Estimated by a model fitted to DFT

[surrogate HSE06] polar orthorhombic HfO2, Fe on Hf's site next to interstitial Co (remark: shallow levels aren't counted): transition level for +1/0 relative to the VBM = 2.76 eV
[ML-predicted HSE06] monoclinic ZrO2, 1NN complex of the Y_Zr substitutional defect with the Ni_i defect: binding energy of the pair in charge state +1 = 0.6 eV
[ML-predicted HSE06] 4H-SiC, nearest-neighbor pair of Ge replacing a C atom and Al on the C site: binding energy for all-neutral constituents = 0.18 eV